Estimates for ideal, clean interfaces

Q: What does surrogate r2SCAN+rVV10 give for Co₃O₄ (110) [Fd3̄m] on top of SrF₂ (110) [Fm3̄m]?
A: The ideal work of separation is 1.1 J/m^2.

Q: What does surrogate r2SCAN+rVV10 give for RuSi (100) [P2₁3] on top of AlP (100) [F4̄3m]?
A: The ideal work of separation is 2.7 J/m^2.

Q: What does surrogate r2SCAN+rVV10 give for RuAl (100) [Pm3̄m] on top of WB₂ (101̄2) [P6₃/mmc]?
A: The ideal work of separation is 5.6 J/m^2.

Q: What does surrogate r2SCAN+rVV10 give for TaNi₂ (001) [I4/mmm] on top of Mo₅Si₃ (110) [I4/mcm]?
A: The ideal work of separation is 4.8 J/m^2.

Task: estimate the surrogate r2SCAN+rVV10 result for Mg(0001) on Ta-ended TaB2(0001) (aluminium diboride structure) (remark: this method has passed no lab check, and failed one on pairs that react).
Answer: ideal work of separation 3 J/m^2

Q: What does surrogate r2SCAN+rVV10 give for Fe₃Si (111) [Fm3̄m] on top of TmTl (111) [Pm3̄m]?
A: The ideal work of separation is 2.8 J/m^2.

Q: What does surrogate r2SCAN+rVV10 give for MoP (101̄1) [P6̄m2] on top of BaAg₂ (011) [Imma]?
A: The ideal work of separation is 1.7 J/m^2.

Q: What does surrogate r2SCAN+rVV10 give for Nb₅Si₃ (110) [I4/mcm] on top of ScTaO₄ (010) [P2/c] (remark: this method failed a lab check: work of separation)?
A: The ideal work of separation is 1.9 J/m^2.

Task: estimate the surrogate r2SCAN+rVV10 result for Fm-3m Cu(110) on F-43m LuNiSb(110) (remark: this method failed a lab check: work of separation).
Answer: ideal work of separation 2.7 J/m^2

Task: estimate the surrogate r2SCAN+rVV10 result for WB₂ (0001) [P6₃/mmc] on top of NaCl (110) [Fm3̄m] (remark: this method failed a lab check: work of separation).
Answer: ideal work of separation 0.8 J/m^2

Q: What does surrogate r2SCAN+rVV10 give for I-42d CuAlTe2(001) on P4/nmm SrHCl(001)?
A: The ideal work of separation is 0.2 J/m^2.

Task: estimate the surrogate r2SCAN+rVV10 result for P63/m Nb3S4(11-20) on I4/mmm TiAl3(112).
Answer: ideal work of separation 1.3 J/m^2

Q: What does surrogate r2SCAN+rVV10 give for NiGe (101) [Pnma] on top of KLuS₂ (101̄4) [R3̄m] (remark: this method failed a lab check: work of separation)?
A: The ideal work of separation is 1 J/m^2.

Task: estimate the surrogate r2SCAN+rVV10 result for SrS (100) [Fm3̄m] on top of FeSi (100) [P2₁3].
Answer: ideal work of separation 1.7 J/m^2

Q: What does surrogate r2SCAN+rVV10 give for NdPt₂ (100) [Fd3̄m] on top of Ta₂GaC (0001) [P6₃/mmc]?
A: The ideal work of separation is 4.2 J/m^2.

Q: What does surrogate r2SCAN+rVV10 give for Y (0001) bonded to SiO₂ (0001) (quartz structure) (remark: this method failed a lab check: a work of adhesion's change between two substrates)?
A: The ideal work of separation is 0.4 J/m^2.

Task: estimate the surrogate r2SCAN+rVV10 result for Ag₂GeS₃ (100) [Cmc2₁] on top of RuGa₂ (111) [Fddd].
Answer: ideal work of separation 1.1 J/m^2

Q: What does surrogate r2SCAN+rVV10 give for LaRh₂ (110) [Fd3̄m] on top of KH (100) [Fm3̄m] (remark: this method failed a lab check: work of separation)?
A: The ideal work of separation is 1.3 J/m^2.

Q: What does surrogate r2SCAN+rVV10 give for BaH₂ (001) [Pnma] on top of LaP (100) [Fm3̄m]?
A: The ideal work of separation is 0.7 J/m^2.

Task: estimate the surrogate r2SCAN+rVV10 result for YNi₂ (100) [Fd3̄m] on top of BiOCl (001) [P4/nmm] (remark: this method failed a lab check: work of separation).
Answer: ideal work of separation 0.8 J/m^2

Q: What does surrogate r2SCAN+rVV10 give for AlAs (100) [F4̄3m] on top of PbClF (001) [P4/nmm]?
A: The ideal work of separation is 0.7 J/m^2.

Task: estimate the surrogate r2SCAN+rVV10 result for Ti₂O (0001) [P3̄m1] on top of TiC (100) [Fm3̄m].
Answer: ideal work of separation 4.2 J/m^2

Q: What does surrogate r2SCAN+rVV10 give for CsCuO (110) [Cmcm] on top of ZnGa₂O₄ (111) [Fd3̄m]?
A: The ideal work of separation is 1.7 J/m^2.

Q: What does surrogate r2SCAN+rVV10 give for NdSb (100) [Fm3̄m] on top of Ti₂C (100) [Fd3̄m]?
A: The ideal work of separation is 1.8 J/m^2.